Estimates, from a fitted model

For each compound: ML-estimated band-gap energy [eV]; ML-estimated Debye temperature Θ_D [K]; ML-estimated nanoindentation hardness [GPa]; ML-estimated volume per atom [Å³]
Cd5In2Te8 (cadmium indium telluride): 1.4, 154, 1.04, 33.6
Ta2NiS6: 0.56, 261, 3.37, 18.94
RbCl0.95Br0.05: 8.1, 166, 0.106, 36.0
K2Cs3S11 (potassium cesium sulfide): 2.5, 161, 0.91, 30.7
K3Ta9(TeO8)4: 3.9, 337, 6.0, 14.79
Rb2In3AgSe6 (rubidium indium silver selenide) [C2/c, monoclinic]: 1.7, 160, 1.16, 31.0
GaBe2LiS4 (gallium beryllium lithium sulfide): 4.2, 477, 4.90, 16.88
Sn0.96V0.04S2 (tin vanadium sulfide): 2.0, 228, 2.33, 22.7
BiClSe4Sr3 [I4/mcm, tetragonal]: 1.6, 209, 1.47, 28.8
Sn2SbSeSI3: 1.6, 143, 0.76, 33.4
PrV2Bi0.92Sb0.08O8: 2.5, 336, 4.77, 14.20
In2RhS4 (indium rhodium sulfide): 1.4, 255, 3.24, 21.3
Ba4Ti3IrO12 (barium titanium iridium oxide): 1.6, 396, 8.7, 13.14
NaSrPS4: 3.8, 265, 1.68, 24.0
KNi2B3O7: 3.6, 498, 7.9, 11.11
Ge3Sb2Se6: 0.8, 213, 1.25, 24.7
Te0.02PbSe0.98: 0.20, 167, 0.499, 28.8
RhInS (rhodium indium sulfide): 0.77, 294, 4.70, 17.89
Ba3C2N4 [Pm-3m]: 3.3, 232, 2.74, 20.2
LaMg3P3 (lanthanum magnesium phosphide): 1.1, 398, 4.26, 22.6
CuAl2Sm3Te8 (copper aluminum samarium telluride): 0.9, 197, 2.43, 30.2
Pr2WO6 (praseodymium tungsten oxide): 3.6, 372, 6.5, 14.13
RbLa0.8Bi0.2S2 (rubidium lanthanum bismuth sulfide) [R-3m, rhombohedral]: 2.5, 225, 1.53, 30.3
Ag2SiAl2O6: 3.8, 392, 6.7, 13.11
GaAsH9C3Cl3: 4.8, 193, 1.06, 14.13
Na2ZnFeCl7 (sodium zinc iron chloride): 2.6, 211, 1.13, 24.3
Cs3Sc3Zn2Se8 (cesium scandium zinc selenide): 2.1, 199, 2.05, 28.5
Ni2Si0.95Mn0.05O4: 3.9, 659, 10.9, 9.63
K3Nb0.16Ta1.84S11 (potassium niobium tantalum sulfide): 2.0, 193, 1.38, 25.4
Sn0.26Ge0.74Se: 1.0, 204, 1.12, 24.2
CaRh2Se4 (calcium rhodium selenide): 0.79, 242, 3.03, 20.7
ordered GaSb0.75As0.25: 0.66, 284, 4.80, 26.9